Q: What does ML-r²SCAN with HSE06 band edges give for interstitial Si (Siᵢ) in Ac₄La₂Si₃O₁₅ (No. 1) (in the growth regime where the defect forms most readily) (remark: further charges may be stable)?
A: The formation energy with the Fermi level at midgap is 1.42 eV.

Q: What does ML-r²SCAN give for a (001) slab of Zn₃O₂Te (No. 4)?
A: The E_vac − E_VBM is 5.63 eV.